Surrogate-model predictions

We ran surrogate r2SCAN+rVV10 on rhombohedral MoB2(10-11)/monoclinic CoGe(110) and found that its ideal work of separation is 4.3 J/m². When In(101) on top of TaC(110) (rock salt type) is calculated with surrogate r2SCAN+rVV10 (remark: this method has passed no lab check, and failed one on pairs that react), the ideal work of separation is 2.5 J/m². We ran surrogate r2SCAN+rVV10 on NaCl-type TbAs(100)/orthorhombic Ba2In2O5(100) (remark: this method failed a lab check: work of separation) and found that its ideal work of separation is 2.2 J/m². When Cu3Au(111) on top of AlF3(01−12) (rhombohedral trifluoride type) is calculated with surrogate r2SCAN+rVV10 (remark: this method failed a lab check: a work of adhesion's change between two substrates), the ideal work of separation is 0.4 J/m².